Surrogate-model predictions

Task: estimate the estimated r2SCAN+rVV10 result for Fe (110) bonded to Y2O3 (110) (bixbyite type) (remark: this method failed a lab check: a work of adhesion's change between two substrates).
Answer: work of separation 1.23 J/m2

Task: estimate the estimated r2SCAN+rVV10 result for a P6/mmm YB2 (10-11)/Pbcm TlF (100) junction (remark: this method failed a lab check: work of separation).
Answer: work of separation 0.85 J/m2

Q: What does estimated r2SCAN+rVV10 give for a Pnma NiSi (011)/Immm Na2PtO2 (011) junction (remark: this method failed a lab check: work of separation)?
A: The work of separation is 1.63 J/m2.

Q: What does estimated r2SCAN+rVV10 give for a Cmcm CaAg (010)/P63mc AlN (10-10) junction (remark: this method failed a lab check: work of separation)?
A: The work of separation is 1.66 J/m2.

Task: estimate the estimated r2SCAN+rVV10 result for an I4/mcm Ta5Si3 (110)/P-6m2 WC (11-20) junction.
Answer: work of separation 4.78 J/m2

Q: What does estimated r2SCAN+rVV10 give for an I4/mmm MoSi2 (110)/Pnma Pt3Ge2 (101) junction?
A: The work of separation is 2.79 J/m2.

Task: estimate the estimated r2SCAN+rVV10 result for a C2/m Ni3Sn4 (001)/Fm-3m Pd (111) junction.
Answer: work of separation 3.34 J/m2

Task: estimate the estimated r2SCAN+rVV10 result for an I4/mcm Ta5Ge3 (101)/P63/mmc K3As (10-10) junction (remark: this method failed a lab check: work of separation).
Answer: work of separation 1.16 J/m2

Q: What does estimated r2SCAN+rVV10 give for a Fd-3m ZrW2 (111)/F-43m ZnS (110) junction (remark: this method failed a lab check: work of separation)?
A: The work of separation is 2.64 J/m2.

Q: What does estimated r2SCAN+rVV10 give for a Fm-3m Ir2P (110)/Fm-3m Co (100) junction?
A: The work of separation is 3.84 J/m2.

Task: estimate the estimated r2SCAN+rVV10 result for Pm-3m KMgH3(110) on Pna21 CdP2(100).
Answer: work of separation 0.81 J/m2

Task: estimate the estimated r2SCAN+rVV10 result for an I-4 Ti3Ge (110)/P63/mmc Pt2B (0001) junction.
Answer: work of separation 4.28 J/m2